Surrogate-model predictions

## tetragonal niobium tetratelluride (100) grown on monoclinic zirconia(11-1)
ML-estimated r2SCAN+rVV10 results
remark: this method failed a lab check: work of separation
work of interfacial separation: 0.43 J m-2

## Im-3m K(100) on Pm-3m HfIr3(100)
ML-estimated r2SCAN+rVV10 results
work of interfacial separation: 1.63 J m-2

## hexagonal Ti2GaC(0001) grown on cubic LaPt2(111)
ML-estimated r2SCAN+rVV10 results
work of interfacial separation: 3.43 J m-2

## orthorhombic molybdenum diphosphide (111) grown on cubic cesium(111)
ML-estimated r2SCAN+rVV10 results
work of interfacial separation: 0.86 J m-2

## cubic gold(110) grown on cubic SrHg(110)
ML-estimated r2SCAN+rVV10 results
work of interfacial separation: 2.53 J m-2

## F-43m InAs(100) on Fm-3m LiF(100)
ML-estimated r2SCAN+rVV10 results
work of interfacial separation: 0.26 J m-2

## hexagonal YGa2(11-20) grown on cubic beryllium telluride (111)B
ML-estimated r2SCAN+rVV10 results
remark: this method failed a lab check: work of separation
work of interfacial separation: 1.22 J m-2

## hexagonal BaAgP(10-10) grown on orthorhombic platinum dioxide (110)
ML-estimated r2SCAN+rVV10 results
work of interfacial separation: 2.25 J m-2

## film of magnesium(0001) on thortveitite-structured yttrium disilicate (111)
ML-estimated r2SCAN+rVV10 results
remark: this method failed a lab check: a work of adhesion's change between two substrates
work of separation (WoS): 0.68 J m-2

## Pm-3m LaSn3(100) on I41md NbP(001)
ML-estimated r2SCAN+rVV10 results
work of interfacial separation: 3.45 J m-2

## film of indium(101) on FeSi-structured rhodium silicide (001)
ML-estimated r2SCAN+rVV10 results
remark: this method has passed no lab check, and failed one on pairs that react
work of separation (WoS): 1.73 J m-2

## cubic MgPd(100) grown on cubic NdHg(110)
ML-estimated r2SCAN+rVV10 results
work of interfacial separation: 2.56 J m-2